Output of a DFT surrogate for real and hypothetical materials (not first-principles results)

compound; method; remark; electron injection barrier [eV]
film of fcc Cu(100) on orthorhombic Ca₂SnO₄(010); ML-r²SCAN+rVV10 with HSE06 band edges; this method failed a lab check; 1.33
P-3m1 Sb2Te(0001) on I41/amd TbPO4(110); ML-r²SCAN+rVV10 with HSE06 band edges; "this method failed a lab check; 4f levels left out"; 3.52
Pbam Y4C5(010) on F-43m ZnSe(110); ML-r²SCAN+rVV10 with HSE06 band edges; this method failed a lab check; 0.66
film of cubic ScAl₃(110) on cubic CdSe(110); ML-r²SCAN+rVV10 with HSE06 band edges; this method failed a lab check; -0.17